Approximate values: calculated results with some random noise added.

The approximate r²SCAN (VASP, grain ang: 13.5, mesh ang: 32, relaxed ang: 9) E$_{seg}$ per defect for the B-doped Co Σ27(115) grain boundary (compact substitutional site) is about -1.69 eV.
For the E$_{seg}$ per defect of a (10-13) grain boundary in Ru with C in hole 1 and O in hole 2 and C in hole 3, approximate r²SCAN yields about -0.4 eV.
Note that the approximate r²SCAN (Ansatz, on a learned potential's structure, coarse mesh) E$_{seg}$ per defect for the Σ5(310) grain boundary of W doped interstitially with B at site 1 is -4.3 eV.
For the E$_{seg}$ per defect for the P-doped W Σ3(112) GB (substitution at the open site), the approximate HSE06 (Ansatz, on a learned potential's structure, mesh ang: 24) value is -1.11 eV.
For a Σ19(331) boundary in cobalt with carbon replacing the host atom at the spacious site, the E$_{seg}$ per defect at the approximate LDA (VASP) level of theory is -0.45 eV.
Density functional theory with approximate r²SCAN puts the E$_{seg}$ per defect for the Σ5(210) grain boundary of Rh doped interstitially with B at site 1 at about -1.14 eV.
If you need the E$_{seg}$ per defect for a Σ13(510) Mo grain boundary with B at interstitial site 1, approximate r²SCAN (VASP, on a learned potential's structure, coarse mesh) gives about -3.6 eV.
Q: What is the approximate r²SCAN E$_{seg}$ per defect for the (110) twist grain boundary (Σ = 3) of W with a solute O atom in place of the tight-site W atom? A: -1.49 eV.
The approximate LDA (VASP, on a learned potential's structure) number for the E$_{seg}$ per defect of Cu Σ3(111) with O_i at GB site 2 is about -0.30 eV.
The E$_{seg}$ per defect obtained with approximate r²SCAN for a (10-14) grain boundary in Ru, second form, with its tight atom taken out, in a 2-fold cell is about -1.97 eV.
The approximate r²SCAN (Ansatz, on a learned potential's structure, mesh ang: 32) E$_{seg}$ per defect for a (20$\bar{2}$3) grain boundary in ruthenium where C occupies void 3, S replaces the host atom at the spacious site and the compressed lattice site is vacant is -1.50 eV.
The approximate r²SCAN (Ansatz, relaxing) functional places the E$_{seg}$ per defect for a Σ13(134) Mo grain boundary with O at interstitial site 1 at about -2.58 eV.
For a Σ13(510) grain boundary in W with Si in hole 3, the approximate r²SCAN (VASP, on a learned potential's structure, cutoff ev: 450, mesh ang: 32, semicore: True) E$_{seg}$ per defect is about 0.36 eV.
In the case of a Σ19(331) iridium grain boundary containing an interstitial phosphorus impurity at site 1, the E$_{seg}$ per defect from approximate LDA (VASP, on a learned potential's structure) is about -2.3 eV.
For the E$_{seg}$ per defect for a (11-21) grain boundary in Ru with C in hole 1, the approximate r²SCAN value is -0.64 eV.
Within the approximate LDA (VASP, on a learned potential's structure) approximation, the E$_{seg}$ per defect for the Mo Σ9(114) GB with O substituted at the compressed site takes the value about -1.94 eV.
The value we adopt for the approximate r²SCAN (VASP, on a learned potential's structure, coarse mesh) E$_{seg}$ per defect of the Ru grain boundary on (11$\bar{2}$3) with interstitial hole 1 occupied by O is -2.1 eV.
For a system consisting of a Σ11(113) grain boundary in Ir with H in hole 1 and H in hole 2 and P for its tight atom, the approximate r²SCAN (VASP, on a learned potential's structure, mesh ang: 32) E$_{seg}$ per defect is -0.67 eV.
